Estimated by a model fitted to DFT

ML-estimated r2SCAN+rVV10 gives AlTi4N3(0001) on top of SnSe(100) (Pnma) (remark: this method failed a lab check: work of separation) an ideal work of separation (W_sep) of 2.76 J/m2.
ML-estimated r2SCAN+rVV10 predicts that AgMg(110) on a Ti-terminated TiB2(0001) (aluminium diboride type) substrate (remark: this method has passed no lab check, and failed one on pairs that react) has a separation work of 3.2 J/m2.
ML-estimated r2SCAN+rVV10 gives Mo2B(001) on top of AlInN2(100) [wurtzite (11-20)] (remark: this method failed a lab check: work of separation) an ideal work of separation (W_sep) of 3.49 J/m2.
ML-estimated r2SCAN+rVV10 gives SrMg(100) on top of Ni2In3(10-10) an ideal work of separation (W_sep) of 2.39 J/m2.
ML-estimated r2SCAN+rVV10 predicts that K3Bi(0001) on top of InAs(110) has an ideal work of separation (W_sep) of 0.37 J/m2.
ML-estimated r2SCAN+rVV10 predicts that Ce(111) on a MgF2(100) (rutile type) substrate (remark: this method failed a lab check: a work of adhesion's change between two substrates) has a separation work of 0.64 J/m2.
ML-estimated r2SCAN+rVV10 gives P42/mnm CrO2(101) on P4/mmm TaRu(101) an ideal work of separation (W_sep) of 4.03 J/m2.
ML-estimated r2SCAN+rVV10 predicts that V3Sb(111) on top of Bi2Se3(0001) (remark: this method failed a lab check: work of separation) has an ideal work of separation (W_sep) of 2.4 J/m2.
ML-estimated r2SCAN+rVV10 gives Co2FeGa(100) on top of RbSmSe2(10-14) (remark: this method failed a lab check: work of separation) an ideal work of separation (W_sep) of 1.37 J/m2.
ML-estimated r2SCAN+rVV10 predicts that CuInTe2(001) on top of SnTe(100) has an ideal work of separation (W_sep) of 0.5 J/m2.
ML-estimated r2SCAN+rVV10 gives Mg(10-10) on top of YGe(001) an ideal work of separation (W_sep) of 1.52 J/m2.
ML-estimated r2SCAN+rVV10 predicts that Pt(111) on B-ended HfB2(0001) (aluminium diboride structure) (remark: this method has passed no lab check, and failed one on pairs that react) has a separation work of 4.52 J/m2.
ML-estimated r2SCAN+rVV10 predicts that TbMg(100) on top of CuGaSe2(110) (remark: this method failed a lab check: work of separation) has an ideal work of separation (W_sep) of 2.48 J/m2.
ML-estimated r2SCAN+rVV10 gives Au(100) on top of Ba3MgNb2O9(0001) (remark: this method failed a lab check: work of separation) an ideal work of separation (W_sep) of 0.9 J/m2.
ML-estimated r2SCAN+rVV10 gives AgInSe2(110) on top of CrSBr(001) an ideal work of separation (W_sep) of 0.17 J/m2.
ML-estimated r2SCAN+rVV10 predicts that R-3 Mo3Te4(01-12) on Pm-3n V3Sb(110) has an ideal work of separation (W_sep) of 3.46 J/m2.
ML-estimated r2SCAN+rVV10 predicts that InGaAs2(112) [zincblende (110)] on top of Ag3PO4(110) has an ideal work of separation (W_sep) of 1.12 J/m2.
ML-estimated r2SCAN+rVV10 predicts that Ti3O(0001) on top of Mo2GaC(0001) has an ideal work of separation (W_sep) of 5.73 J/m2.
ML-estimated r2SCAN+rVV10 predicts that BiPO4(10-10) on top of La2O2Te(101) has an ideal work of separation (W_sep) of 1.03 J/m2.
ML-estimated r2SCAN+rVV10 gives V2AlC(10-10) on top of Al5C3N(0001) (remark: this method failed a lab check: work of separation) an ideal work of separation (W_sep) of 1.07 J/m2.
ML-estimated r2SCAN+rVV10 predicts that Al(111) on an Al-terminated Nb2AlC(0001) (211 MAX type) substrate (remark: this method has passed no lab check, and failed one on pairs that react) has a separation work of 2.38 J/m2.
ML-estimated r2SCAN+rVV10 gives NdRhO3(100) on top of AlGaN2(100) [wurtzite (11-20)] an ideal work of separation (W_sep) of 2.43 J/m2.
ML-estimated r2SCAN+rVV10 gives Ti5Al2C3(0001) on top of Tc(10-10) an ideal work of separation (W_sep) of 5.18 J/m2.
ML-estimated r2SCAN+rVV10 gives NbIr(101) on top of Ru7B3(0001) an ideal work of separation (W_sep) of 5.13 J/m2.